Machine-learning estimates, not calculations

alpha-aluminium oxide (R-3c, #167), Sn–Zn defect pair (Sn_Al–Zn_Al) by surrogate HSE06 (remark: shallow levels aren't counted) -> (+/0) donor level above the valence band 0.5 eV
hafnium dioxide (Pca21, #29), Si–F defect pair (Si_Hf–F_i) by ML-predicted HSE06 (remark: shallow levels aren't counted) -> (0/-) acceptor level above the valence band 1.35 eV
MgO (Fm-3m), Ga on Mg's site next to Zr on Mg's site by surrogate HSE06 (remark: shallow levels aren't counted) -> (3+/2+) triple donor level above the valence band 4.32 eV